Formula  Symmetry  Method  ρ(300 K) [μΩ-cm]
BaAl2Si2  No. 139  ML-r2SCAN  41
CaAg2Cu2Al  No. 65  ML-r2SCAN  10
ErNi4Cd  F-43m  ML-r2SCAN  13
BaMoTc2N6  No. 38  ML-r2SCAN  146
NdGa2  No. 191  ML-r2SCAN  38
Nb7Ni6B8  No. 147  ML-r2SCAN  69
VIr8  I4/mmm  ML-r2SCAN  14
Ho3Fe4Ge4  No. 71  ML-r2SCAN  106
KNa2  No. 164  ML-r2SCAN  9
ZrAl3  No. 139  ML-r2SCAN  11
Sc3Zr13  No. 38  ML-PBEsol + spin-orbit coupling  76
BaNi  No. 63  ML-r2SCAN  48
HoAl2  Fd-3m  ML-PBEsol  34
FeGaAl  No. 107  ML-r2SCAN  38
FeCo3Be4  No. 123  ML-r2SCAN  10
Nb5Pt4P4  No. 87  ML-r2SCAN  79